# Output of a DFT surrogate for possibly hypothetical materials (not simulated directly)

| Formula | Space group | Theory | Remark | Estimated electronic band gap [eV] |
|---|---|---|---|---|
| Ca2Mg2ZrSi3O12 | I41/acd | ML-HSE06 | - | 6.19 |
| Cs3SrAg3Bi2F15 | P21 | ML-HSE06 | - | 0.13 |
| Rb2AgO(NO3) | Pca21 | ML-HSE06 | - | 2.12 |
| GeCO3 | Pnma | ML-HSE06+D3 | - | 4.78 |
| KRbGeBr4 | R3 | ML-HSE06 | - | 3.04 |
| Nd2SnS | I41/amd | ML-HSE06 | 4f levels left out | 0.00 |
| FrAlTe2 | C2/c | ML-HSE06 | - | 2.90 |
| Li2Mg3SnP4 | P-3m1 | ML-evGW0 | - | 1.23 |
| Li4LaY2Ag2As5 | Ima2 | ML-HSE06 | - | 0.59 |
| Y2InH9O9 | P-1 | ML-GW (G0W0 from r²SCAN) | - | 6.76 |
| CsSm2AgSe4 | Cmcm | ML-HSE06+D3 | 4f levels left out | 1.91 |
| Ag15B16AtO32 | P1 | ML-GW (G0W0 from r²SCAN) | - | 2.74 |
| Hf6MnInGeBr18 | Cmce | ML-HSE06 | - | 1.88 |
| Y4IrTeS2 | P2/m | ML-HSE06 | - | 0.00 |
| Ta6Ti3CrSiNi4O28 | I-4m2 | ML-HSE06 | - | 1.83 |
| ThRu4Ni10P2 | C2/m | ML-HSE06 | - | 0.00 |